At the ML-r2SCAN+rVV10 level, AgBiO3·Cs2O in Pnma shows a predicted band gap of 1.20 eV.